## AgAu2Zn3 [Immm]
ML-r2SCAN results
reflectivity for light of wavelength 633 nm: 80 %

## BaCuF6Li2 [P21/c]
ML-r2SCAN shifted to the HSE06 gap results
estimated absorption onset energy minus bandgap: 0.19 eV